Learned estimates of DFT results (not calculations)

Calculations on β-W(110) on a γ-Sr₂GeSe₄(010) substrate with ML-r2SCAN+rVV10 with HSE06 band edges (remark: this method failed a lab check) yield an electron injection barrier of 0.60 eV.
Calculations on P63/mmc Ti(10-10) on I-42m Cu2ZnGeS4(001) with ML-r2SCAN+rVV10 with HSE06 band edges (remark: this method failed a lab check) yield an electron injection barrier of 0.98 eV.
With ML-r2SCAN+rVV10 with HSE06 band edges, we obtain for orthorhombic HfSi₂(010) on a loellingite FeAs₂(101) substrate (remark: this method failed a lab check) an electron injection barrier of 0.73 eV.
With ML-r2SCAN+rVV10 with HSE06 band edges, we obtain for I4/mcm Mo2B(001) on Pbcn MgNb2O6(100) (remark: this method failed a lab check) an electron injection barrier of 0.87 eV.
With ML-r2SCAN+rVV10 with HSE06 band edges, we obtain for P21/m MoTe2(001) on Pmn21 Ag3PS4(100) (remark: this method failed a lab check) an electron injection barrier of 1.45 eV.
With ML-r2SCAN+rVV10 with HSE06 band edges, we obtain for P63/mmc Be(10-11) on I4/mcm TlInTe2(110), fit 2 (remark: this method failed a lab check) an electron injection barrier of 0.32 eV.
Calculations on Pm-3m LuMg(110) on Fd-3m C(110) with ML-r2SCAN+rVV10 with HSE06 band edges (remark: this method failed a lab check) yield an electron injection barrier of 4.36 eV.
With ML-r2SCAN+rVV10 with HSE06 band edges, we obtain for Pmmn RuB2(001) on P4/nmm Bi2OS2(001) (remark: this method failed a lab check) an electron injection barrier of -0.41 eV.
With ML-r2SCAN+rVV10 with HSE06 band edges, we obtain for tetragonal W₅Si₃(100) on a rhombohedral InGaZnO₄(112̄0) substrate (remark: this method failed a lab check) an electron injection barrier of 0.04 eV.
With ML-r2SCAN+rVV10 with HSE06 band edges, we obtain for hexagonal Hf₅Ge₃(0001) on a monoclinic BaTi₂O₅(101̄) substrate, fit 2 (remark: this method failed a lab check) an electron injection barrier of 0.20 eV.
With ML-r2SCAN+rVV10 with HSE06 band edges, we obtain for Fm-3m Ag(100) on F-43m ZnSe(111)A (remark: this method failed a lab check) an electron injection barrier of 1.12 eV.
With ML-r2SCAN+rVV10 with HSE06 band edges, we obtain for hexagonal C(0001) on a cubic LuNiSb(110) substrate (remark: this method failed a lab check) an electron injection barrier of 0.36 eV.
With ML-r2SCAN+rVV10 with HSE06 band edges, we obtain for cubic PdCu₃(111) on a tetragonal Ca₄As₂O(001) substrate (remark: this method failed a lab check) an electron injection barrier of 0.57 eV.
With ML-r2SCAN+rVV10 with HSE06 band edges, we obtain for tetragonal TiAl(001) on a cubic ScN(100) substrate (remark: this method failed a lab check) an electron injection barrier of -0.08 eV.
With ML-r2SCAN+rVV10 with HSE06 band edges, we obtain for tetragonal Mo₅Si₃(110) on a zinc-blende AlSb(111)B substrate (remark: this method failed a lab check) an electron injection barrier of 1.08 eV.
Calculations on hexagonal AuSn(0001) on a monoclinic BiVO₄(111̄) substrate with ML-r2SCAN+rVV10 with HSE06 band edges (remark: this method failed a lab check) yield an electron injection barrier of 0.59 eV.
With ML-r2SCAN+rVV10 with HSE06 band edges, we obtain for Cmcm Fe3Al2Si4(010) on F-43m CdS(111)A (remark: this method failed a lab check) an electron injection barrier of 0.14 eV.
With ML-r2SCAN+rVV10 with HSE06 band edges, we obtain for P63/mmc Co(0001) on I-42d CuAlSe2(101) (remark: this method failed a lab check) an electron injection barrier of 1.13 eV.
With ML-r2SCAN+rVV10 with HSE06 band edges, we obtain for orthorhombic Ag₃Sn(100) on a cubic Li₂AgSb(110) substrate (remark: this method failed a lab check) an electron injection barrier of 0.91 eV.
With ML-r2SCAN+rVV10 with HSE06 band edges, we obtain for hexagonal LaZn₅(101̄0) on a cubic InP(100) substrate (remark: this method failed a lab check) an electron injection barrier of 0.38 eV.
With ML-r2SCAN+rVV10 with HSE06 band edges, we obtain for fcc Pt(100) on a scheelite-type CaZnF₄(001) substrate (remark: this method failed a lab check) an electron injection barrier of 2.76 eV.
Calculations on γ′-Cu₃Al(001) on a tetragonal SnO₂(100) substrate with ML-r2SCAN+rVV10 with HSE06 band edges (remark: this method failed a lab check) yield an electron injection barrier of -0.41 eV.
With ML-r2SCAN+rVV10 with HSE06 band edges, we obtain for P6/mmm MgB2(10-11) on I4/mmm Ba2PbO4(001) (remark: this method failed a lab check) an electron injection barrier of -0.22 eV.
With ML-r2SCAN+rVV10 with HSE06 band edges, we obtain for hexagonal Pd₂Si(0001) on a cubic Sc₂O₃(110) substrate (remark: this method failed a lab check) an electron injection barrier of 2.15 eV.